Rough figures, taken from calculations and perturbed at random

We ran approximate HSE06 hybrid DFT on In incorporated on the Hf sublattice paired with Zr incorporated on the Hf sublattice in monoclinic hafnia and found that its E_bind (positive = bound) for In_Hf[0] + Zr_Hf[0] ⇌ (In_Hf-Zr_Hf)[0] is -0.19 eV.
We ran approximate HSE06 hybrid DFT on an Al-vacancy complex in germanium and found that its E_bind (positive = bound) for Al_Ge[−] + Va_Ge[2−] ⇌ (Al_Ge-Va_Ge)[3−] is 0.68 eV.
We ran approximate HSE06 hybrid DFT on a substitutional As impurity paired with a substitutional B impurity in cubic diamond (carbon) and found that its E_bind (positive = bound) for As_C[+] + B_C[−] ⇌ (As_C-B_C)[0] is 1.38 eV.
When C on the Si site paired with Ga incorporated on the Si sublattice in 4H-silicon carbide is calculated with approximate HSE06 hybrid DFT, the E_bind (positive = bound) for C_Si[0] + Ga_Si[0] ⇌ (C_Si-Ga_Si)[0] is 0.15 eV.
We ran approximate HSE06 hybrid DFT on F incorporated on the O sublattice paired with La incorporated on the Zr sublattice in ordered Hf0.5Zr0.5O2 (Pc) (ordered arrangement of the alloy atoms) and found that its E_bind (positive = bound) for neutral defects is 4.98 eV.
When C on O's site next to Hf on Al's site in alpha-Al2O3 (R-3c) is calculated with approximate HSE06 hybrid DFT, the E_bind (positive = bound) for neutral defects is 4.6 eV.
We ran approximate HSE06 hybrid DFT on Cd on Ga's site next to a vacancy of Ga in zinc-blende GaP (F-43m) (remark: Cd_Ga–v_Ga can rearrange into a lower defect; v_Ga can rearrange into a lower defect) and found that its E_bind (positive = bound) for Cd_Ga[−] + Va_Ga[2−] ⇌ (Cd_Ga-Va_Ga)[3−] is -0.31 eV.
We ran approximate HSE06 hybrid DFT on a substitutional Bi impurity paired with a substitutional Sb impurity in silicon and found that its E_bind (positive = bound) for neutral defects is 0.33 eV.
We ran approximate HSE06 hybrid DFT on In incorporated on the Ga sublattice paired with Se incorporated on the As sublattice in gallium arsenide and found that its E_bind (positive = bound) for neutral defects is 0.1 eV.
When F on O's site next to Mg on Zr's site in monoclinic ZrO2 (P21/c) is calculated with approximate HSE06 hybrid DFT, the E_bind (positive = bound) for n-type limit, EF = Ec is 0.78 eV.
We ran approximate HSE06 hybrid DFT on W incorporated on the In sublattice paired with a vacant In site in c-indium(III) oxide (remark: the host may rearrange around W_In–v_In(+3); v_In(+2) can rearrange into a lower defect; the host may rearrange around v_In(+2)) and found that its E_bind (positive = bound) for Fermi level at the host's own trapped hole's level is -0.05 eV.
When N incorporated on the O sublattice paired with P incorporated on the Ge sublattice in quartz-type germania is calculated with approximate HSE06 hybrid DFT, the E_bind (positive = bound) for neutral defects is 3.6 eV.